# Properties predicted by machine learning

compound, symmetry, method, remark, result
bilayer ScTe2S, -, ML-r2SCAN+rVV10, this method failed a lab check, W_sep 0.386 J/m²
Cs3RbAu4, Im-3m, ML-r²SCAN, -, incompressibility 15.7 GPa